ML estimates (not first-principles results).

NaSr3NbO6 (space group R-3c); ML-r²SCAN; I_IR of the strongest band: 2169 km/mol
Sr2BaGe3O9 (space group P-1); ML-r²SCAN; I_IR of the strongest band: 793 km/mol
NaReO4 (space group I41/a); ML-r²SCAN; I_IR of the strongest band: 1052 km/mol
SrZnF4 (space group Cmc21); ML-r²SCAN+U and HSE06; I_IR of the strongest band: 256 km/mol
Ge3(AsO4)F3 (space group P1); ML-r²SCAN; I_IR of the strongest band: 1094 km/mol
Al2PSClO4 (space group Cm); ML-r²SCAN+rVV10 and r²SCAN; I_IR of the strongest band: 1121 km/mol
W2MoN6 (space group P-6m2); ML-r²SCAN; I_IR of the strongest band: 143 km/mol
Th2N2Se (space group P-3m1); ML-r²SCAN; I_IR of the strongest band: 4815 km/mol
Pb2Mn3Li3Na2F15 (space group P-1); ML-r²SCAN+U and HSE06; I_IR of the strongest band: 790 km/mol
C6H5Ag2ClO5S (space group P2_1/c); ML-r²SCAN+rVV10 and HSE06; I_IR of the strongest band: 2317 km/mol
HgSrTe2 (space group Pmn2_1); ML-r²SCAN+rVV10 and r²SCAN; I_IR of the strongest band: 139 km/mol
BaLaAlS4 (space group P21/m); ML-r²SCAN+rVV10 and HSE06; I_IR of the strongest band: 577 km/mol